Values estimated by a neural network for real and hypothetical materials (not calculations)

Compound; Method; Result
cubic gallium phosphide (100)/monoclinic lanthanum disilicate (011) heterojunction, lattice match 2; ML-r2SCAN+rVV10 with HSE06 band edges; ΔE_v (GaP relative to La2Si2O7) 3.0 eV
rhombohedral lithium tantalate (11-20)/rhombohedral RbLaO2(10-14) heterojunction; ML-r2SCAN+rVV10 with HSE06 band edges; ΔE_v (LiTaO3 relative to RbLaO2) -1.8 eV
monoclinic bismuth vanadate (010)/orthorhombic disilicon dinitride oxide (110) heterojunction; ML-r2SCAN+rVV10 with HSE06 band edges; ΔE_v (BiVO4 relative to Si2N2O) -0.3 eV
tin selenide (010) [Cmcm]/cubic cadmium telluride (110) heterojunction; ML-r2SCAN+rVV10 with HSE06 band edges; ΔE_v (SnSe relative to CdTe) 0.8 eV
cubic yttrium oxide (110)/monoclinic HZO(001) [ferroelectric hafnia (100)] heterojunction; ML-r2SCAN+rVV10 with HSE06 band edges; ΔE_v (Y2O3 relative to HfZrO4) 0.2 eV
tetragonal barium tungstate (001)/layered perovskite Ca3Ti2O7(100) heterojunction; ML-r2SCAN+rVV10 with HSE06 band edges; ΔE_v (BaWO4 relative to Ca3Ti2O7) -1.3 eV
hexagonal SrP(10-10)/orthorhombic cobalt sulfarsenide (010) heterojunction; ML-r2SCAN+rVV10 with HSE06 band edges; ΔE_v (SrP relative to CoAsS) 0.5 eV
orthorhombic phosphorus pentoxide (100)/cubic lead titanate (110) heterojunction; ML-r2SCAN+rVV10 with HSE06 band edges; ΔE_v (P2O5 relative to PbTiO3) -3.4 eV
rhombohedral cesium oxide (0001)/monoclinic barium orthotitanate (001) heterojunction, lattice match 2; ML-r2SCAN+rVV10 with HSE06 band edges; ΔE_v (Cs2O relative to Ba2TiO4) 2.6 eV
t-ZrO2(100)/cubic antiperovskite K3OI(100) heterojunction; ML-r2SCAN+rVV10 with HSE06 band edges; ΔE_v (ZrO2 relative to K3OI) -1.2 eV
cubic strontium fluoride (110)/rhombohedral perovskite cesium germanium iodide (11-20) heterojunction; ML-r2SCAN+rVV10 with HSE06 band edges; ΔE_v (SrF2 relative to CsGeI3) -3.8 eV
hexagonal SrIn2P2(0001)/trigonal lanthanum oxysulfide (01-11) heterojunction; ML-r2SCAN+rVV10 with HSE06 band edges; ΔE_v (SrIn2P2 relative to La2O2S) 2.3 eV
trirutile magnesium antimonate (100)/rhombohedral antimony telluride (0001) heterojunction; ML-r2SCAN+rVV10 with HSE06 band edges; ΔE_v (MgSb2O6 relative to Sb2Te3) -3.6 eV
B1 magnesium oxide (100)/rhombohedral cesium oxide (10-14) heterojunction; ML-r2SCAN+rVV10 with HSE06 band edges; ΔE_v (MgO relative to Cs2O) -1.1 eV
orthorhombic Sr2PdO3(001)/cubic rubidium iodide (100) heterojunction; ML-r2SCAN+rVV10 with HSE06 band edges; ΔE_v (Sr2PdO3 relative to RbI) 1.6 eV
antiferroelectric lead zirconate (001)/rhombohedral barium hexafluorotitanate (10-10) heterojunction; ML-r2SCAN+rVV10 with HSE06 band edges; ΔE_v (PbZrO3 relative to BaTiF6) 4.4 eV
trigonal zirconium diselenide (0001)/orthorhombic palladium tetrafluoride (110) heterojunction, lattice match 2; ML-r2SCAN+rVV10 with HSE06 band edges; ΔE_v (ZrSe2 relative to PdF4) 2.0 eV
cubic sodium selenide (111)/monoclinic zirconia(110) heterojunction; ML-r2SCAN+rVV10 with HSE06 band edges; ΔE_v (Na2Se relative to ZrO2) 1.6 eV
monoclinic bismuth dioxide (001)/rhombohedral bismuth selenide (0001) heterojunction, lattice match 2; ML-r2SCAN+rVV10 with HSE06 band edges; ΔE_v (BiO2 relative to Bi2Se3) -1.6 eV
Fm-3m RbI(100) on I4/mmm Ca4As2O(001); ML-r2SCAN+rVV10 with HSE06 band edges; ΔE_v (RbI relative to Ca4As2O) -2.5 eV
orthorhombic strontium hafnate (010)/orthorhombic TcP3(100) heterojunction; ML-r2SCAN+rVV10 with HSE06 band edges; ΔE_v (SrHfO3 relative to TcP3) -2.6 eV
Pnma Sr2Si(001) on F-43m ScPdSb(110); ML-r2SCAN+rVV10 with HSE06 band edges; ΔE_v (Sr2Si relative to ScPdSb) -0.5 eV
antifluorite potassium telluride (111)/rhombohedral cesium dichloroiodide (12-32) heterojunction; ML-r2SCAN+rVV10 with HSE06 band edges; ΔE_v (K2Te relative to CsICl2) 2.2 eV
P-3m1 HfSe2(0001) on Fd-3m Si(100); ML-r2SCAN+rVV10 with HSE06 band edges; ΔE_v (HfSe2 relative to Si) -0.2 eV